Estimates, from a fitted model

# ML-estimated highest zone-centre phonon frequency [cm-1]; ML-estimated formation enthalpy [eV per atom]; ML-estimated Knoop hardness [GPa]; ML-estimated melting point [K]; ML-estimated thermal conductivity [W m⁻¹ K⁻¹]
Na10Te3Br2O10 651, -1.7, 1.58, 1054, 1.22
YbGaO3 696, -3.0, 12.5, 2213, 6.0
Co2.93Ni0.07O4 662, -1.3, 12.0, 1822, 9.9
Sc₃AsO₆ 808, -3.2, 8.4, 1823, 3.34
SmH₅Te₂O₈ 2181, -1.5, 2.76, 778, 0.97
Lu₂Re₃Mo₇ 297, -0.08, 7.3, 2473, 28.2
InZnO₃ 628, -1.8, 7.3, 1831, 11.4
EuYO₃ 588, -3.7, 8.6, 2487, 4.54